Estimates for ideal, clean interfaces

At the ML-predicted r2SCAN+rVV10 level, cubic YP (100) with a tetragonal VNi3 (101) overlayer shows a work of separation (WoS) of 2.93 J/m^2.
According to ML-predicted r2SCAN+rVV10, Cr(110) on B-ended AlB2(0001) (aluminium diboride structure) (remark: this method has passed no lab check, and failed one on pairs that react) has an interfacial cleavage energy of 4.79 J/m^2.